Machine-learning estimates for materials that may not exist

ML-r²SCAN+rVV10 predicts that triclinic Ge$_{4}$H$_{7}$OPICl (No. 2) has a lower limit of lattice thermal conductivity of 0.425 W/mK. ML-r²SCAN predicts that ScCoPd6 (P4/mmm) (remark: probably metallic, and in good metals electrons carry most of the heat) has a lower limit of lattice thermal conductivity of 0.88 W/mK. ML-r²SCAN gives tetragonal Co$_{5}$Ir$_{4}$ (No. 139) (remark: probably metallic, and in good metals electrons carry most of the heat) a lower limit of lattice thermal conductivity of 1.10 W/mK. ML-r²SCAN gives cubic Co$_{5}$NiS$_{8}$ (No. 216) (remark: probably metallic, and in good metals electrons carry most of the heat) a lower limit of lattice thermal conductivity of 1.16 W/mK. ML-r²SCAN+U predicts that monoclinic Ba$_{3}$CoRuO$_{6}$ (No. 15) has a lower limit of lattice thermal conductivity of 0.91 W/mK. ML-r²SCAN gives tetragonal TaSnSb (No. 129) (remark: probably metallic, and in good metals electrons carry most of the heat) a lower limit of lattice thermal conductivity of 0.688 W/mK. ML-r²SCAN+rVV10 gives orthorhombic Sc$_{4}$As$_{2}$SeS (No. 74) (remark: probably metallic, and in good metals electrons carry most of the heat) a lower limit of lattice thermal conductivity of 1.03 W/mK. ML-r²SCAN predicts that hexagonal Ta$_{4}$Cu$_{3}$Au$_{3}$F$_{4}$ (No. 176) (remark: probably metallic, and in good metals electrons carry most of the heat) has a lower limit of lattice thermal conductivity of 0.674 W/mK. ML-r²SCAN gives orthorhombic Sc$_{6}$Pd$_{5}$Al (No. 65) (remark: probably metallic, and in good metals electrons carry most of the heat) a lower limit of lattice thermal conductivity of 0.803 W/mK. ML-r²SCAN+rVV10 gives Sc2BiSb (R-3m) (remark: probably metallic, and in good metals electrons carry most of the heat) a lower limit of lattice thermal conductivity of 0.580 W/mK. ML-r²SCAN predicts that rhombohedral CdGa$_{4}$As$_{4}$S (No. 160) has a lower limit of lattice thermal conductivity of 0.715 W/mK. ML-r²SCAN+U predicts that monoclinic MgCoCr$_{4}$O$_{8}$ (No. 8) has a lower limit of lattice thermal conductivity of 1.83 W/mK. ML-r²SCAN gives monoclinic BaCa$_{2}$Pd$_{2}$ (No. 12) (remark: probably metallic, and in good metals electrons carry most of the heat) a lower limit of lattice thermal conductivity of 0.375 W/mK. ML-r²SCAN predicts that cubic Au$_{2}$TiBi (No. 225) (remark: probably metallic, and in good metals electrons carry most of the heat) has a lower limit of lattice thermal conductivity of 0.396 W/mK. ML-r²SCAN+rVV10 predicts that triclinic C$_{24}$H$_{26}$N$_{4}$Ni$_{2}$O$_{16}$ (No. 2) has a lower limit of lattice thermal conductivity of 1.20 W/mK. ML-r²SCAN predicts that orthorhombic Dy$_{3}$Pt$_{2}$Mg$_{9}$ (No. 71) (remark: probably metallic, and in good metals electrons carry most of the heat) has a lower limit of lattice thermal conductivity of 0.585 W/mK. ML-r²SCAN+rVV10 gives cubic Ba$_{3}$YO (No. 221) (remark: probably metallic, and in good metals electrons carry most of the heat) a lower limit of lattice thermal conductivity of 0.336 W/mK. ML-r²SCAN gives tetragonal Y$_{2}$Fe$_{2}$Sn$_{2}$C (No. 139) (remark: probably metallic, and in good metals electrons carry most of the heat) a lower limit of lattice thermal conductivity of 0.787 W/mK. ML-r²SCAN+U gives hexagonal Sr$_{2}$CrF$_{7}$ (No. 189) a lower limit of lattice thermal conductivity of 1.03 W/mK. ML-r²SCAN gives ScNi4Zn3 (R-3m) (remark: probably metallic, and in good metals electrons carry most of the heat) a lower limit of lattice thermal conductivity of 0.97 W/mK. ML-r²SCAN predicts that tetragonal Ta$_{5}$MnSb$_{2}$ (No. 115) (remark: probably metallic, and in good metals electrons carry most of the heat) has a lower limit of lattice thermal conductivity of 0.778 W/mK. ML-r²SCAN predicts that cubic Y$_{6}$Al$_{12}$In$_{4}$Pd$_{7}$ (No. 225) (remark: probably metallic, and in good metals electrons carry most of the heat) has a lower limit of lattice thermal conductivity of 0.87 W/mK. ML-r²SCAN+rVV10 gives rhombohedral MnBi$_{2}$ (No. 166) (remark: probably metallic, and in good metals electrons carry most of the heat) a lower limit of lattice thermal conductivity of 0.296 W/mK. ML-r²SCAN gives triclinic AgZn$_{2}$AlO$_{4}$ (No. 2) a lower limit of lattice thermal conductivity of 1.09 W/mK.